Surrogate-model predictions

I-42m Cu2ZnGeS4(110) on F-43m ZnS(110) by ML-r²SCAN+rVV10 => ideal work of separation 0.72 J m⁻²
WC(10-10) [P-6m2]/TiO(201) [C2/m] by ML-r²SCAN+rVV10 => ideal work of separation 4.22 J m⁻²
Mo(110) [Im-3m]/BaO$_2$(001) [I4/mmm] by ML-r²SCAN+rVV10 (remark: this method failed a lab check: work of separation) => ideal work of separation 4.64 J m⁻²
Pt(110) [Fm-3m]/Ta(100) [Im-3m] by ML-r²SCAN+rVV10 => ideal work of separation 6.36 J m⁻²
I41md TaAs(001) on Cmcm Zr3AlN(021) by ML-r²SCAN+rVV10 => ideal work of separation 4.25 J m⁻²
Ru$_7$B$_3$(10-10) [P6$_3$mc]/ScAlO$_3$(100) [Pnma] by ML-r²SCAN+rVV10 (remark: this method failed a lab check: work of separation) => ideal work of separation 1.98 J m⁻²
Nd(0001) [P6$_3$/mmc]/Ti$_3$Se$_4$(10-10) [P6$_3$/m] by ML-r²SCAN+rVV10 => ideal work of separation 2.01 J m⁻²
Mg(10-10) [P6$_3$/mmc]/Ta$_3$AlC$_2$(0001) [P6$_3$/mmc] by ML-r²SCAN+rVV10 => ideal work of separation 3.31 J m⁻²
Ir$_2$P(100) [Fm-3m]/ZnGeP$_2$(100) [I-42d] by ML-r²SCAN+rVV10 (remark: this method failed a lab check: work of separation) => ideal work of separation 3.65 J m⁻²
P63/mmc NiSb(10-10) on P-6m2 WC(10-11) by ML-r²SCAN+rVV10 => ideal work of separation 2.48 J m⁻²
HfMo$_2$(100) [Fd-3m]/K(110) [Im-3m] by ML-r²SCAN+rVV10 => ideal work of separation 1.19 J m⁻²
NbAu$_2$(10-10) [P6/mmm]/ScAuSn(110) [F-43m] by ML-r²SCAN+rVV10 (remark: this method failed a lab check: work of separation) => ideal work of separation 3.29 J m⁻²
MgF$_2$(100) [P4$_2$/mnm]/Ca$_3$SnO(100) [Pm-3m] by ML-r²SCAN+rVV10 => ideal work of separation 0.72 J m⁻²
FePt(100) [P4/mmm]/Cs$_2$TeCl$_6$(100) [Fm-3m] by ML-r²SCAN+rVV10 (remark: this method failed a lab check: work of separation) => ideal work of separation 0.5 J m⁻²
SrGa$_4$(101) [I4/mmm]/Fe$_3$O$_4$(110) [Fd-3m] by ML-r²SCAN+rVV10 => ideal work of separation 1.45 J m⁻²
Ti(0001) [P6$_3$/mmc]/PdCu$_3$(100) [Pm-3m] by ML-r²SCAN+rVV10 => ideal work of separation 4.72 J m⁻²
Ta$_2$C(10-10) [P-3m1]/ErSb(100) [Fm-3m] by ML-r²SCAN+rVV10 => ideal work of separation 2.86 J m⁻²
La(0001) [P6$_3$/mmc]/Ge$_2$ON$_2$(110) [Cmc2$_1$] by ML-r²SCAN+rVV10 (remark: this method failed a lab check: work of separation) => ideal work of separation 3.16 J m⁻²
SrTl(110) [Pm-3m]/AlInP$_2$(112) [P-4m2] [zincblende (110)] by ML-r²SCAN+rVV10 (remark: this method failed a lab check: work of separation) => ideal work of separation 1.44 J m⁻²
Pm-3m Cu3Au(111) on F-43m BN(111)B by ML-r²SCAN+rVV10 (remark: this method failed a lab check: work of separation) => ideal work of separation 1.84 J m⁻²
TaNi$_2$(110) [I4/mmm]/ZrSi(010) [Cmcm] by ML-r²SCAN+rVV10 => ideal work of separation 3.81 J m⁻²
ThGe(100) [Fm-3m]/NbC(100) [Fm-3m] by ML-r²SCAN+rVV10 => ideal work of separation 2 J m⁻²
Pt$_2$Si(112) [I4/mmm]/Nb$_2$GaC(0001) [P6$_3$/mmc] by ML-r²SCAN+rVV10 => ideal work of separation 4.63 J m⁻²
Pnma Ir2Si(001) on Pnna GeAsSe(001) by ML-r²SCAN+rVV10 (remark: this method failed a lab check: work of separation) => ideal work of separation 1.02 J m⁻²